Estimates, from a fitted model

Columns: ML-estimated band-gap energy [eV]; ML-estimated Debye temperature Θ_D [K]
Zn0.99Ga0.01S, 3.65 340
S0.95Se0.05, 2.56 180
O15 P3 Pr3 W1, 4.01 410
Be1 N1 Na1, 2.34 660
Gd0.49Sc1.51Se3, 1.04 270
Cs0.64Rb1.36PtBr6, 1.74 110
Bi0.7Gd0.3VO4, 2.63 320
Mg0.9Cd0.1Te, 3.12 190
Al0.7Mn0.3N, 3.14 740
MgAs2Ge, 1.49 300
Co6SiI0.8O7.2, 2.81 420
Zn1.96Pt0.04PBr, 2.54 250
Br2 O12 S1 Sm4, 4.50 320
Cs2SnI5.61Br0.39, 1.26 100
H2 Ni1 Se2, 1.25 230
In0.92Ga0.08SnAsSe, 0.64 190